Estimates from a network trained on simulations for real and hypothetical materials.

## ordered Hg$_{0.75}$Zn$_{0.25}$Te (space group No. 215), Zn-on-Te antisite ($\mathrm{Zn_{Te}}$)
ML-r2SCAN+rVV10 with HSE06 band edges results
remark: further charges may be stable
transition level above valence band (0/-1): 0.58 eV

## IrBe/a-Al$_2$O$_3$
ML-r²SCAN results
remark: a learned potential made the glass
unrelaxed work of separation: 2.52 J/m²

## C15H14CoN2O4 (space group P-1)
ML-r2SCAN+rVV10 results
predicted band gap: 1.49 eV

## N$_4$OTi$_4$ (space group No. 87), neutral vacancy on the Ti sublattice ($\mathrm{V_{Ti}}$), Ti-rich regime
ML-r²SCAN results
formation energy: 4.27 eV

## amorphous Ti61P39
ML-r²SCAN results
remark: a learned potential made the glass
formation energy: -0.93 eV/atom

## PRhSe (space group No. 198), vacancy on the P sublattice ($\mathrm{V_{P}}$)
ML-HSE results
remark: further charges may be stable
transition level above valence band (+1/0): 0.83 eV

## HfMgMoN$_4$Sc (space group No. 194)
ML-HSE results
predicted band gap: 0.43 eV

## In$_4$MgPd$_3$ (space group No. 229)
ML-r2SCAN+rVV10 results
predicted band gap: 0.00 eV

## single-layer phosphorene/Al (111) interface
ML-r2SCAN+rVV10 results
unrelaxed work of separation: 0.70 J/m²

## cubic La (100) on TiAlN$_2$ (001) [rock salt (100)]
ML-r2SCAN+rVV10 results
remark: this method failed a lab check
work of separation: 1.75 J/m²

## GaRuV$_2$ (space group No. 216), $\mathrm{Ga_{i}}$ migration, path: the easiest
ML-r2SCAN on a learned potential's paths results
migration barrier: 0.44 eV

## RbMgF3 (space group P63/mmc), Ti on Mg's site
ML-r2SCAN with HSE06 band edges results
remark: further charges may be stable
transition level above valence band (0/-1): 8.62 eV

## Al$_{0.5625}$Ga$_{0.4375}$As/GaP$_{0.875}$Sb$_{0.125}$ grown on GaP$_{0.8125}$Sb$_{0.1875}$(110)
ML-HSE06 with spin–orbit coupling results
remark: this method failed a lab check
hole barrier from the first layer into the second: -0.05 eV

## Mn$_{11}$O$_{16}$Zn (space group No. 21)
ML-r2SCAN+U results
hole mass: 3.9 m_e

## Sr2WO5 (space group P212121)
ML-r2SCAN+U results
predicted band gap: 3.68 eV

## AsBiSe$_2$Zn$_2$ (space group No. 36)
ML-r²SCAN results
electronic permittivity by r2SCAN: 9.7

## In$_{0.6875}$Ga$_{0.3125}$As$_{0.5}$P$_{0.5}$/GaAs$_{0.3125}$Sb$_{0.6875}$ grown on InP(001)
ML-HSE06 with spin–orbit coupling results
remark: this method failed a lab check
hole barrier from the first layer into the second: -0.74 eV

## Si$_{39}$C$_8$N$_2$H$_{51}$ glass (density 2.214 g/cm³)
ML-r²SCAN results
remark: a learned potential made the glass
static dielectric constant: 10.9

## amorphous Sn66P18W16 oxide
ML-r2SCAN+rVV10 results
remark: a learned potential made the glass
formation energy: -1.92 eV/atom

## ZrNb2Al4 (space group I4/mmm)
ML-r²SCAN results
plasma frequency: 2.35 eV

## Co$_2$FeGe (space group No. 123), pair of Fe_Ge and Ge_Fe antisite defects, charge: 0
ML-r²SCAN results
energy to exchange two nearby atoms: 0.77 eV

## YZn (space group No. 198), (110) facet
ML-GGA-PBEsol results
surface energy: 1.21 J/m²

## BaSnF6(11-20) [R-3] covered by Rb2O(111) [Fm-3m]
ML-r2SCAN+rVV10 with HSE06 band edges results
valence offset (film less substrate): 6.68 eV

## CoRh$_2$Sc$_6$ (space group No. 71)
ML-r²SCAN results
formation energy: -0.50 eV per atom

## AgPZn (space group No. 189), (10-10) facet
ML-r²SCAN results
work function: 4.51 eV

## TlAsS$_2$ (001)/HgSe (100) (Fm-3m) interface
ML-r2SCAN+rVV10 with HSE06 band edges results
valence offset (film less substrate): -0.40 eV

## ordered BeGe$_{0.5}$Si$_{0.5}$P$_2$ (space group No. 82), Sb substituting for Ge ($\mathrm{Sb_{Ge}}$)
ML-HSE results
remark: further charges may be stable
transition level above valence band (+1/0): 1.52 eV

## AgC$_2$LaO$_6$ (space group No. 15)
ML-r²SCAN results
hole mass: 8.9 m_e

## H$_{16}$N$_2$OSeSr$_{15}$ (space group No. 2)
ML-r2SCAN+rVV10 results
electron effective mass: 1.43 electron masses

## AsBiSe$_3$ (space group No. 14), neutral vacancy on the Se sublattice ($\mathrm{V_{Se}}$), Se-rich regime
ML-r²SCAN results
formation energy: 1.12 eV

## Ga$_2$Si (space group No. 2), (1-10) facet
ML-r²SCAN results
work function: 4.36 eV

## ordered Co$_2$Ga$_{0.5}$Al$_{0.5}$ (space group No. 164), (0001) facet
an ML model of the study of adsorption in HSE06 (starting from r2SCAN's structures) results
adsorption energy of H2O by HSE06: -0.45 eV